Machine-learning estimates, not calculations

Within ML-estimated r2SCAN+rVV10, a film of hexagonal Tc (10-11) on hexagonal BeO (10-10) (remark: this method failed a lab check: work of separation) is found to have a work of separation of 1.53 J/m².

Within ML-estimated r2SCAN+rVV10, a film of hexagonal V2AlC (0001) on tetragonal Nb5Si3 (101) is found to have a work of separation of 4.94 J/m².

Within ML-estimated r2SCAN+rVV10, a film of hexagonal InGaO3 (11-20) on cubic LiI (100) is found to have a work of separation of 1.13 J/m².

the ZnF2 (110)–CuZn (110) interface was studied in ML-estimated r2SCAN+rVV10 (remark: this method failed a lab check: a work of adhesion's change between two substrates), where its work of separation equals 0.6 J/m².

Within ML-estimated r2SCAN+rVV10, a film of orthorhombic Ga (100) on cubic TbMg (100) is found to have a work of separation of 2.63 J/m².

a film of cubic ScPt (110) on rhombohedral SrZrN2 (10-14) was studied in ML-estimated r2SCAN+rVV10 (remark: this method failed a lab check: work of separation), where its work of separation equals 1.75 J/m².

Pca21 ZrO2(110) on I4/mmm Sr4As2O(001) was studied in ML-estimated r2SCAN+rVV10, where its work of separation equals 1.82 J/m².

Within ML-estimated r2SCAN+rVV10, a film of tetragonal RbN3 (001) on cubic KCl (100) is found to have a work of separation of 0.28 J/m².

Within ML-estimated r2SCAN+rVV10, the Ta2C (01−12)–Cu (001) interface (remark: this method has passed no lab check, and failed one on pairs that react) is found to have a work of separation of 3.5 J/m².

Within ML-estimated r2SCAN+rVV10, a film of hexagonal LaZn5 (0001) on monoclinic MoO2 (10-1) is found to have a work of separation of 2.02 J/m².

P4/mmm TaRu(110) on Fd-3m YNi2(111) was studied in ML-estimated r2SCAN+rVV10, where its work of separation equals 3.84 J/m².

a film of orthorhombic CrSBr (001) on trigonal AlPO4 (0001) was studied in ML-estimated r2SCAN+rVV10, where its work of separation equals 0.21 J/m².

Within ML-estimated r2SCAN+rVV10, a film of rhombohedral KNdS2 (0001) on hexagonal WS2 (0001) is found to have a work of separation of 0.23 J/m².

Within ML-estimated r2SCAN+rVV10, a film of tetragonal NbP (001) on monoclinic TaSe3 (001) is found to have a work of separation of 2.62 J/m².

Within ML-estimated r2SCAN+rVV10, a film of hexagonal TaGe2 (0001) on orthorhombic Ca2Ge (100) (remark: this method failed a lab check: work of separation) is found to have a work of separation of 1.49 J/m².

Within ML-estimated r2SCAN+rVV10, Al(001) on K-ended KMgF3(001) (cubic perovskite structure) (remark: this method failed a lab check: a work of adhesion's change between two substrates) is found to have a work of separation of 0.25 J/m².

Within ML-estimated r2SCAN+rVV10, a film of hexagonal LaZn5 (11-21) on orthorhombic Ca2SnO4 (010) (remark: this method failed a lab check: work of separation) is found to have a work of separation of 1.96 J/m².

Within ML-estimated r2SCAN+rVV10, R-3m Sb2Te3(0001) on Fm-3m ZrO2(111) is found to have a work of separation of 0.31 J/m².

Within ML-estimated r2SCAN+rVV10, the corundum-structured Al2O3 (01−12)–Tl (0001) interface (remark: this method failed a lab check: a work of adhesion's change between two substrates) is found to have a work of separation of 0.5 J/m².

a film of monoclinic Bi2Se3O10 (100) on TiO2 (112) [I41/amd] was studied in ML-estimated r2SCAN+rVV10, where its work of separation equals 0.78 J/m².

a film of hexagonal Y5Ge3 (0001) on hexagonal YCu5 (0001) was studied in ML-estimated r2SCAN+rVV10, where its work of separation equals 2.67 J/m².

a film of cubic RuAl (100) on hexagonal YCuO2 (11-20) was studied in ML-estimated r2SCAN+rVV10 (remark: this method failed a lab check: work of separation), where its work of separation equals 2.16 J/m².

Cmcm CaAg(010) on Pmn21 Cu2HgSiS4(010) was studied in ML-estimated r2SCAN+rVV10 (remark: this method failed a lab check: work of separation), where its work of separation equals 1.16 J/m².

Within ML-estimated r2SCAN+rVV10, a film of cubic YH2 (110) on cubic InSb (110) (remark: this method failed a lab check: work of separation) is found to have a work of separation of 1.15 J/m².